{"compound": "amorphous Fe44Ni42P14", "method": "ML-DFT-r2SCAN", "remark": "a learned potential made the glass", "mass per unit volume [g cm⁻³]": 7.80}
{"compound": "Si0.61Sr0.36P0.03O1.655 glass", "method": "ML-r2SCAN+rVV10", "remark": "a learned potential made the glass", "mass per unit volume [g cm⁻³]": 3.24}